# Output of a DFT surrogate (not first-principles results)

| Crystal | Space group | Functional | Static dielectric constant |
|---|---|---|---|
| C13H11BrO2 | P2_1 | ML-r2SCAN meta-GGA | 3.92 |